According to ML-r2SCAN with HSE06 band edges, H at an interstitial site in Sr₂VN₃ (No. 15) (under the most favorable growth conditions for the defect) (remark: further charges may be stable) has a formation energy with Fermi level at valence band top (charge -1) of 3.4 eV.
At the ML-r2SCAN+rVV10 with HSE06 band edges level, Na substituting for P in Ba₃AuP₃ (No. 14) (under the most favorable growth conditions for the defect) (remark: further charges may be stable) shows a formation energy with Fermi level at valence band top (charge -1) of 2.1 eV.
At the ML-r2SCAN with HSE06 band edges level, K substituting for Ba in LiBaN (No. 14) (under the most favorable growth conditions for the defect) (remark: further charges may be stable) shows a formation energy with Fermi level at valence band top (charge -1) of 1.8 eV.
According to ML-r2SCAN with HSE06 band edges, Ba on Ag's site in Ag3Cu3P2S8 (P1) (in the growth that favours it most) (remark: further charges may be stable) has a formation energy with Fermi level at valence band top (charge -1) of 4.5 eV.